Estimates for ideal, clean interfaces

P6/mmm HfB2(11-20) on Pm-3m ThTe(100) | ML-estimated r2SCAN+rVV10 | work of separation W$_{sep}$: 3.9 J m-2
film of antiperovskite Ti$_3$AlN(100) on tetragonal ZrH$_2$(101) | ML-estimated r2SCAN+rVV10 | work of separation W$_{sep}$: 2.5 J m-2
Fd-3m LiZn(100) on F-43m GaAs(110) | ML-estimated r2SCAN+rVV10 (remark: this method failed a lab check: work of separation) | work of separation W$_{sep}$: 1.2 J m-2
P4/nmm CuMnAs(100) on Pnnm Bi2O2S(110) | ML-estimated r2SCAN+rVV10 (remark: this method failed a lab check: work of separation) | work of separation W$_{sep}$: 1.2 J m-2
film of cubic SrHg(110) on tetragonal Bi$_2$O$_2$Se(103) | ML-estimated r2SCAN+rVV10 (remark: this method failed a lab check: work of separation) | work of separation W$_{sep}$: 1.4 J m-2
film of orthorhombic Cu$_3$Sn(100) on cubic ZnS(110) | ML-estimated r2SCAN+rVV10 (remark: this method failed a lab check: work of separation) | work of separation W$_{sep}$: 0.8 J m-2
Pnma Pt3Ge2(001) on P4/mmm TiAl(001) | ML-estimated r2SCAN+rVV10 | work of separation W$_{sep}$: 4.4 J m-2
film of orthorhombic IrSi(011) on cubic BaO(100) | ML-estimated r2SCAN+rVV10 (remark: this method failed a lab check: work of separation) | work of separation W$_{sep}$: 1.4 J m-2
film of tetragonal Sr$_2$Nb$_5$O$_9$(001) on AlB2-type ThNi$_2$(10-11) | ML-estimated r2SCAN+rVV10 | work of separation W$_{sep}$: 1.7 J m-2
film of tetragonal HfH$_2$(112) on rhombohedral Ni$_3$C(11-23) | ML-estimated r2SCAN+rVV10 | work of separation W$_{sep}$: 3.5 J m-2
film of tetragonal BAsO$_4$(100) on tetragonal BPO$_4$(100) | ML-estimated r2SCAN+rVV10 | work of separation W$_{sep}$: 1.6 J m-2
film of hexagonal LiO(10-10) on cubic ZnSe(110) | ML-estimated r2SCAN+rVV10 | work of separation W$_{sep}$: 0.3 J m-2
film of orthorhombic CoB(210) on tetragonal CoPt(001) | ML-estimated r2SCAN+rVV10 | work of separation W$_{sep}$: 4.3 J m-2
film of cubic Si(110) on rhombohedral PrAlO$_3$(01-12) | ML-estimated r2SCAN+rVV10 | work of separation W$_{sep}$: 1.6 J m-2
Fm-3m Cu(111) on P42/nmc ZrO2(001) | ML-estimated r2SCAN+rVV10 (remark: this method failed a lab check: work of separation) | work of separation W$_{sep}$: 0.9 J m-2
P4/mmm FePt(001) on I-42m Cu2CdGeTe4(103) | ML-estimated r2SCAN+rVV10 (remark: this method failed a lab check: work of separation) | work of separation W$_{sep}$: 2.5 J m-2
film of trigonal CaO$_2$H$_2$(0001) on tetragonal HfO$_2$(001) | ML-estimated r2SCAN+rVV10 | work of separation W$_{sep}$: 0.5 J m-2
film of cubic YMg(100) on C49 ZrSi$_2$(001) | ML-estimated r2SCAN+rVV10 | work of separation W$_{sep}$: 2.6 J m-2
film of tetragonal Nb$_4$O$_5$(100) on orthorhombic ZrTe$_5$(021) | ML-estimated r2SCAN+rVV10 | work of separation W$_{sep}$: 1.6 J m-2
film of α-V$_2$C(010) on hexagonal NbB$_2$(10-11) | ML-estimated r2SCAN+rVV10 | work of separation W$_{sep}$: 4 J m-2
P6422 TaSi2(0001) on Fm-3m Co2MnGe(111) | ML-estimated r2SCAN+rVV10 | work of separation W$_{sep}$: 4.7 J m-2
film of α-Pt$_2$Si(112) on hexagonal TlInS$_2$(0001) | ML-estimated r2SCAN+rVV10 (remark: this method failed a lab check: work of separation) | work of separation W$_{sep}$: 0.8 J m-2
Pbam Bi2Al4O9(010) on Pm-3m KMgH3(110) | ML-estimated r2SCAN+rVV10 | work of separation W$_{sep}$: 0.6 J m-2
film of orthorhombic CsS(010) on cubic Ge(111) | ML-estimated r2SCAN+rVV10 | work of separation W$_{sep}$: 0.6 J m-2
film of bcc Mo(110) on monoclinic As$_2$Se$_3$(010) | ML-estimated r2SCAN+rVV10 (remark: this method failed a lab check: work of separation) | work of separation W$_{sep}$: 2.5 J m-2
film of fcc Pt(110) on tetragonal MnPd(110) | ML-estimated r2SCAN+rVV10 | work of separation W$_{sep}$: 4.2 J m-2
film of trigonal La$_2$O$_3$(0001) on rhombohedral RbYS$_2$(11-20) | ML-estimated r2SCAN+rVV10 | work of separation W$_{sep}$: 0.9 J m-2
film of cubic Cu$_3$Au(111) on rocksaline MgMoN$_2$(10-10) | ML-estimated r2SCAN+rVV10 (remark: this method failed a lab check: work of separation) | work of separation W$_{sep}$: 1.7 J m-2
film of cubic V$_3$Sb(111) on cubic Si(111) | ML-estimated r2SCAN+rVV10 (remark: this method failed a lab check: work of separation) | work of separation W$_{sep}$: 4.1 J m-2
film of bcc Ta(110) on rhombohedral CuFeO$_2$(01-12) | ML-estimated r2SCAN+rVV10 (remark: this method failed a lab check: work of separation) | work of separation W$_{sep}$: 3 J m-2
film of hexagonal NbAu$_2$(10-11) on tetragonal Zr$_2$Si(001) | ML-estimated r2SCAN+rVV10 | work of separation W$_{sep}$: 3.7 J m-2
film of tetragonal Ta$_2$B(001) on tetragonal SrNb$_4$O$_6$(001) | ML-estimated r2SCAN+rVV10 | work of separation W$_{sep}$: 3.2 J m-2